# Properties predicted by machine learning for known or invented materials (not calculations)

Formula & Method & Remark & n-type Schottky barrier height [eV] \\
\hline
Re3B on Si(110) & ML-r2SCAN with HSE06 band edges & this method failed a lab check & 0.5 \\